Estimated by a model fitted to DFT

ML-HSE06 gives Mn on the Hf sublattice and the Mg-on-Hf substitution on neighbouring sites in monoclinic HfO2 an association energy for Mg_Hf(-2) + Mn_Hf(0) → Mg_Hf–Mn_Hf(-2) of 0.3 eV.

ML-estimated HSE06 predicts that B on Si's site next to interstitial Be in 4H-SiC (remark: shallow levels aren't counted) has a position of the +1/-1 level above the VBM of 2.76 eV.